ML estimates for possibly hypothetical materials:

| crystal | space group | method | density [g/cm^3] |
|---|---|---|---|
| Pb2BiPF4 | P3m1 | ML-rev-vdW-DF2 | 7.6 |
| CoVO3 | C2 | ML-r²SCAN+U | 5.0 |
| SrAg2SiSe4 | I222 | ML-r2SCAN | 5.4 |
| Cd6PtO8 | Fm-3m | ML-r2SCAN | 8.2 |